Output of a DFT surrogate for known or invented materials.

Rb2Ag2NpTe4 (C2/m) by ML-HSE06 hybrid DFT => high-frequency dielectric constant 6.99
Ba2SiSn4O8 (P2_1/c) by ML-r2SCAN meta-GGA => high-frequency dielectric constant 4.58
AgMgZnF5 (C2/c) by ML-HSE06 hybrid DFT => high-frequency dielectric constant 2.20
CaCdPo2 (P3m1) by ML-HSE06 hybrid DFT => high-frequency dielectric constant 8.1
SrBiCoTiO6 (P4mm) by ML-r2SCAN meta-GGA => ion-clamped dielectric constant (r²SCAN) 6.47
Ba4Cu3O7 (I-4m2) by ML-HSE06 hybrid DFT => high-frequency dielectric constant 4.66
LiHfFeAs (F-43m) by ML-r2SCAN meta-GGA => ion-clamped dielectric constant (r²SCAN) 19.6
Tm2O2(O2) (C2/m) by ML-HSE06, on the structure from r2SCAN+U => optical dielectric constant ε∞ calculated with HSE06 3.67
BaFe3Ag2F14 (P21/m) by ML-r2SCAN meta-GGA => high-frequency dielectric constant 3.24
LiSrBS3 (Pnma) by ML-r2SCAN and r2SCAN+rVV10 => high-frequency dielectric constant 4.28
AgBiS2 (silver bismuth sulphide) (P3m1) by ML-r2SCAN meta-GGA => high-frequency dielectric constant 11.1
Y3CuO5 (C2/m) by ML-HSE06, on the structure from r2SCAN => optical dielectric constant ε∞ calculated with HSE06 3.99
FrIn7Br7F16 (Pbam) by ML-r2SCAN meta-GGA => high-frequency dielectric constant 3.01
Ba2Ac3La7Te3O14 (P-1) by ML-HSE06 hybrid DFT => high-frequency dielectric constant 4.67
Mg15CdHgTe13Se4 (P1) by ML-HSE06 hybrid DFT => high-frequency dielectric constant 5.21
SrTb2NiO5 (P2_1) by ML-r2SCAN+U and HSE06 => high-frequency dielectric constant 4.05